Learned estimates of DFT results for known or invented materials.

When amorphous Si66Ba15Sr9Co10 oxynitride with 31% N is calculated with ML-r²SCAN (remark: a learned potential made the glass), the total dielectric constant (electronic + ionic) is 9.1.

When the (001) surface of RbKSnSe3 [P-1] (from the bulk band edges) is calculated with ML-HSE06, the valence band maximum below the vacuum level is 5.34 eV.

We ran ML-r2SCAN+U on triclinic NiAl2GeO6 [P-1, No. 2] (evaluated at temperature T = 300 K) and found that its kL (no isotope scattering) is 21.5 W/(m·K).

When a rhombohedral C14AsTe13(0001) slab [R3, No. 146] is calculated with an ML model of the study of adsorption in HSE06+D4 (starting from r2SCAN's structures), the energy of adsorption of hydrogen from D4-corrected HSE06 is -0.06 eV.

When orthorhombic Sc2PtSi6 [Cmmm, No. 65] is calculated with ML-r²SCAN, the ħω_p is 4.47 eV.

We ran an ML model of a dielectric-dependent hybrid + SOC on Ba0.5Pb0.5TiO3/BaTiO3 on SrTiO3(001) (remark: this method failed a lab check) and found that its VBO (Ba0.5Pb0.5TiO3 relative to BaTiO3) is 0.73 eV.

We ran ML-r²SCAN on tetragonal Rb2RaPa2O7 [I4/mmm, No. 139] and found that its hole eff. mass is 1.97 m0.

When YSe [Fm-3m] is calculated with ML-r2SCAN+rVV10, quasi-harmonic to first order, the mean linear thermal expansion coefficient at 300 K from r2SCAN is 13.3 ppm/K.

We ran ML-r²SCAN on a dilute Sr solute in Zr [Im-3m] and found that its E_sol relative to the pure solute element is 1.83 eV.

When monoclinic LaTa3O9 [C2/m, No. 12] is calculated with ML-r²SCAN, the electron effective mass m* is 0.62 m0.

When the IrTe2–1L-WS2 interface is calculated with ML-r2SCAN+rVV10 with HSE06 band edges (remark: this method failed a lab check), the Schottky barrier height for electrons is 1.10 eV.

When a film of cubic Bi2Ru2O7 (111) on rhombohedral Bi3Se4 (0001) is calculated with ML-r2SCAN+rVV10 (remark: this method failed a lab check), the separation work is 0.77 J m-2.

We ran ML-r²SCAN on a trigonal BaCaGa4O8(2-1-13) slab [P-31m, No. 162] and found that its valence band maximum below the vacuum level is 5.84 eV.

We ran ML-r²SCAN on orthorhombic La4PdSn3 [Pmm2, No. 25] and found that its formation enthalpy is -0.86 eV per atom.

We ran ML-r2SCAN+rVV10 on glassy InS (atomic ratio In:S = 68:32) (remark: a learned potential made the glass) and found that its mass density (ρ) is 5.66 g/cm^3.

When orthorhombic V3S2F5 [Immm, No. 71] is calculated with ML-HSE06, the predicted VBM–CBM gap is 1.54 eV.

We ran ML-r2SCAN with HSE06's shift on amorphous Ge70B16Al14 oxide (remark: a learned potential made the glass; this method failed a lab check) and found that its predicted optical band gap Eg from the Tauc plot is 4.97 eV.

We ran ML-r2SCAN with HSE06 band edges on a Ba interstitial in cubic Ba2PdThO6 [Fm-3m, No. 225] (remark: further charges may be stable) and found that its (+/0) CTL above the VBM is 2.63 eV.

We ran ML-r²SCAN on trigonal Al2ScN3 [P-3m1, No. 164] and found that its optical dielectric constant calculated with r2SCAN is 6.61.

When triclinic Sr6ScNb2CoO14 [P-1, No. 2] is calculated with ML-HSE06, the electronic contribution to the dielectric constant is 4.30.

We ran ML-r2SCAN with HSE06 band edges on a Mo-on-Ca antisite defect in monoclinic Ca3MoO6 [P21/c, No. 14] (in the growth limit that most favours this defect) (remark: further charges may be stable) and found that its defect formation enthalpy with the Fermi energy at midgap is -2.66 eV.

We ran ML-r²SCAN on tetragonal K2USiO6 [P42/m, No. 84] (remark: without LO-TO splitting) and found that its highest-frequency Γ mode without LO–TO splitting is 1025 1/cm.

When orthorhombic Y2Ni2Ir [Immm, No. 71] is calculated with ML-r²SCAN, the formation enthalpy is -0.56 eV per atom.

We ran ML-r²SCAN on monoclinic ZnSr3Ga2Nb2O12 [P21, No. 4] and found that its modulus of rigidity is 86 GPa.